Output of a DFT surrogate for known or invented materials (not simulated directly).

Zn2MnSnO6 (C2) | ML-r²SCAN+U | mean electron effective mass: 2.15 electron masses
NbBO4 (P-1) | ML-DFT-r2SCAN | mean electron effective mass: 3.9 electron masses
C10H10CuN6O6 (P-1) | ML-DFT-r2SCAN | hole mass: 19.5 m_e
Co21Ge2Pt10 (I-4m2), (100) surface | ML-RPBE | adsorption energy of S by RPBE: -1.62 eV